At the ML-r2SCAN+rVV10 level, a (10-1)-oriented surface of Fr₂NaAlSiP₃ in P-1 shows an ionization energy of 2.22 eV.
According to ML-r²SCAN, v_Ni⁰ in Ni₂Pt₃Au₂ in I4/mmm (Ni-rich chemical potentials) has a defect formation energy of 0.96 eV.